# A fitted model's guesses for materials that may not exist

compound  symmetry  method  result
monoclinic V₂Ca₂O₇  C2/m, no. 12  ML-r2SCAN  hole effective mass mp* 3.7 m0
tetragonal GeBeSi₂N₄  I-4, no. 82  ML-r²SCAN, averaged at 300 K, over all directions  average hole effective mass 1.01 m0
Sr2PdSnO6  C2/m  ML-r2SCAN  hole effective mass mp* 2.35 m0
P14H14CdN4S2  P21/c  ML-r²SCAN+rVV10  hole effective mass mp* 4.2 m0